Surrogate-model predictions

| Compound | Symmetry | Case | Functional | Remark | Result |
|---|---|---|---|---|---|
| beta-silicon nitride | - | Sc_Si–Al_Si | ML-predicted HSE06 | shallow levels aren't counted | Ec − ε(0/-1) 5.12 eV |
| zinc-blende InP | F-43m | N on P's site next to W on In's site | surrogate HSE06 | shallow levels aren't counted | Ec − ε(+2/+1) 0.89 eV |
| hexagonal boron nitride | - | Y_B–As_B | estimated HSE06 | shallow levels aren't counted | Ec − ε(-1/-2) 0.44 eV |
| baddeleyite-type hafnia | - | Fᵢ–Beᵢ | ML-predicted HSE06 | shallow levels aren't counted | Ec − ε(+2/+1) 5.11 eV |